Rough figures, taken from calculations and perturbed at random

## α-aluminum oxide (space group R-3c), defect pair of a substitutional zinc impurity at the aluminum site and a substitutional carbon impurity at the oxygen site
approximate HSE results
binding energy Eb (energy released on pairing) for C_O^× + Zn_Al′ ⇌ (C_O–Zn_Al)′: 0.2 eV

## ferroelectric orthorhombic hafnia, defect pair of a substitutional tantalum impurity at the hafnium site and a substitutional nitrogen impurity at the oxygen site
approximate HSE results
E(0/−1) - E_VBM: 4.67 eV

## β-gallium(III) oxide, defect pair of a substitutional nitrogen impurity at the oxygen site and a substitutional iron impurity at the gallium site
approximate HSE results
remark: the host may rearrange around Fe_Ga–N_O(+5); Fe_Ga–N_O(+5) may not be converged
binding energy Eb (energy released on pairing) for Fermi level at the host's own trapped hole's level: -0.28 eV

## calcium fluoride (space group Fm-3m), defect pair of a substitutional oxygen impurity at the fluorine site and a substitutional oxygen impurity at the fluorine site
approximate HSE results
E(+2/+1) - E_VBM: 2.39 eV

## quartz (silicon dioxide) (space group P3221), defect pair of hydrogen at an interstitial site and hydrogen at an interstitial site
approximate HSE results
remark: the host may rearrange around H_i–H_i(-2)
binding energy Eb (energy released on pairing) for H_i′ + H_i′ ⇌ (H_i–H_i)′′: -0.61 eV

## w-aluminum nitride, defect pair of a substitutional lithium impurity at the aluminum site and a substitutional gallium impurity at the aluminum site
approximate HSE results
binding energy Eb (energy released on pairing) for Ga_Al^× + Li_Al^× ⇌ (Ga_Al–Li_Al)^×: -0.32 eV

## 4H-silicon carbide (space group P63mc), defect pair of a carbon self-interstitial and a substitutional titanium impurity at the silicon site
approximate HSE results
E_CBM - E(−1/−2): 0.43 eV

## bixbyite indium(III) oxide, defect pair of a substitutional magnesium impurity at the indium site and a substitutional carbon impurity at the oxygen site
approximate HSE results
remark: C_O–Mg_In(+5) may not be converged; C_O(+6) may not be converged
binding energy Eb (energy released on pairing) for C_O^•••••• + Mg_In′ ⇌ (C_O–Mg_In)^•••••: 3.34 eV

## ordered Hf0.5Zr0.5O2 (space group Pc), defect pair of hydrogen at an interstitial site and a substitutional strontium impurity at the hafnium site, alloy with ordered site occupancy
approximate HSE results
binding energy Eb (energy released on pairing) for Sr_Hf′′ + H_i^• ⇌ (Sr_Hf–H_i)′: 0.46 eV

## m-zirconium dioxide, defect pair of a substitutional tantalum impurity at the zirconium site and a substitutional aluminum impurity at the zirconium site
approximate HSE results
binding energy Eb (energy released on pairing) for neutral pair from neutral constituents: 3.98 eV

## hafnon (hafnium orthosilicate), defect pair of a silicon-on-hafnium antisite defect and a substitutional lanthanum impurity at the hafnium site
approximate HSE results
binding energy Eb (energy released on pairing) for La_Hf′ + Si_Hf′ ⇌ (La_Hf–Si_Hf)′′: 0.07 eV

## bixbyite scandia, defect pair of hydrogen at an interstitial site and hydrogen at an interstitial site
approximate HSE results
binding energy Eb (energy released on pairing) for H_i^• + H_i^• ⇌ (H_i–H_i)^••: 0.09 eV